# Predictions of a model fitted to DFT for possibly hypothetical materials (not calculations)

melt-quenched amorphous gallium-germanium-silicon-selenium (20 at.% Ga, 5 at.% Ge, 16 at.% Si and 59 at.% Se) was studied in ML-r²SCAN+D3 (remark: a learned potential made the glass), where its ΔE$_{form}$ equals -0.4 eV/atom.
Within ML-r²SCAN+D3, melt-quenched amorphous gallium-germanium-antimony-selenium (7 at.% Ga, 11 at.% Ge, 20 at.% Sb and 62 at.% Se) (remark: a learned potential made the glass) is found to have a ΔE$_{form}$ of -0.3 eV/atom.
Within ML-r²SCAN+D3, amorphous Ge13Ga10Te54S23 (remark: a learned potential made the glass) is found to have a ΔE$_{form}$ of -0.1 eV/atom.
amorphous Si63La37 oxide was studied in ML-DFT (r2SCAN) (remark: a learned potential made the glass), where its ΔE$_{form}$ equals -3.2 eV/atom.
melt-quenched amorphous Si-La-Ti-O (cation ratio Si:La:Ti = 59:39:2) was studied in ML-DFT (r2SCAN) (remark: a learned potential made the glass), where its ΔE$_{form}$ equals -3.3 eV/atom.
Within ML-DFT (r2SCAN), melt-quenched amorphous Al$_{27.1}$Y$_{17.3}$O$_{33.3}$N$_{22.2}$ (remark: a learned potential made the glass) is found to have a ΔE$_{form}$ of -2.5 eV/atom.
Within ML-r²SCAN+D3, melt-quenched amorphous arsenic-tellurium-selenium (13 at.% As, 9 at.% Te and 78 at.% Se) (remark: a learned potential made the glass) is found to have a ΔE$_{form}$ of 0.1 eV/atom.
melt-quenched amorphous arsenic-sulfur (55 at.% As and 45 at.% S) was studied in ML-r²SCAN+D3 (remark: a learned potential made the glass), where its ΔE$_{form}$ equals 0.0 eV/atom.
Within ML-DFT (r2SCAN), melt-quenched amorphous Si$_{19.2}$Ta$_{13.9}$O$_{54.9}$N$_{12.1}$ (remark: a learned potential made the glass) is found to have a ΔE$_{form}$ of -2.5 eV/atom.
Within ML-DFT (r2SCAN), melt-quenched amorphous Ta-Ge-Ti-O (cation ratio Ta:Ge:Ti = 47:35:18) (remark: a learned potential made the glass) is found to have a ΔE$_{form}$ of -2.6 eV/atom.
melt-quenched amorphous antimony-tellurium-selenium (27 at.% Sb, 10 at.% Te and 63 at.% Se) was studied in ML-r²SCAN+D3 (remark: a learned potential made the glass), where its ΔE$_{form}$ equals -0.1 eV/atom.
amorphous Si18Ge20Te62 was studied in ML-r²SCAN+D3 (remark: a learned potential made the glass), where its ΔE$_{form}$ equals 0.1 eV/atom.